Compound  Symmetry  Case  Functional  E$_{vac}$ − E$_{F}$ [eV]
TiV$_{5}$C$_{3}$ (4 0 1) surface  C2/m, No. 12  -  ML-r2SCAN  3.83
Zn2MnB2  P4/mbm  (210) surface  ML-r2SCAN  4.52
Sc$_{2}$RhIn (3 1 1) surface  Fm$\bar{3}$m, No. 225  -  ML-r2SCAN  3.52
Sc6Al2N  Fm-3m  (211) surface  ML-r2SCAN  3.36
NbZr$_{5}$C$_{3}$ (1 0 $\bar{1}$) surface  C2/m, No. 12  -  ML-r2SCAN  3.29
Zr4GaN2  I-42m  (100) surface  ML-r2SCAN  3.27
Hf$_{6}$Al$_{2}$N (1 1 0) surface  Fm$\bar{3}$m, No. 225  -  ML-r2SCAN  3.62
Mg8RuGa2  C2/m  (010) surface  ML-r2SCAN  3.78